compound & functional & remark & ideal work of separation [J/m²] \\
\hline
AgMg (110)–orthorhombic perovskite-type strontium hafnate (001) interface & ML-r2SCAN+rVV10 & this method failed a lab check & 1.2 \\
ruthenium aluminide (110)–silicon carbide (10$\bar{1}$0) (4H type) interface & ML-r2SCAN+rVV10 & this method failed a lab check & 3.4 \\
strontium (001)–Sr-terminated orthorhombic perovskite-type strontium hafnate (101) interface & ML-r2SCAN+rVV10 & this method failed a lab check & 0.9 \\
scandium trialuminide (111)–Nb-terminated aluminium diboride-type niobium diboride (0001) interface & ML-r2SCAN+rVV10 & this method failed a lab check & 4.0 \\
titanium nitride (001)–N-terminated antiperovskite-type Ti$_3$AlN (001) interface & ML-r2SCAN+rVV10 & this method failed a lab check & 1.8 \\
Pt$_3$Sn (111)–Zr-terminated aluminium diboride-type zirconium diboride (0001) interface & ML-r2SCAN+rVV10 & this method failed a lab check & 4.9 \\
gold (001)–C-terminated antiperovskite-type Ti$_3$AlC (111) interface & ML-r2SCAN+rVV10 & this method failed a lab check & 3.2 \\
titanium nitride (001)–Mo-terminated tungsten carbide-type molybdenum monocarbide (0001) interface & ML-r2SCAN+rVV10 & this method failed a lab check & 2.7 \\